Machine-learning estimates, not calculations

fcc Cu (110)/rhombohedral RbHoSe2 (10-14) junction | ML-predicted r²SCAN+rVV10 (remark: this method failed a lab check: work of separation) | ideal work of separation (W_sep): 1.07 J/m2
cubic SrO (100)/tetragonal XeF2 (101) junction | ML-predicted r²SCAN+rVV10 | ideal work of separation (W_sep): 0.48 J/m2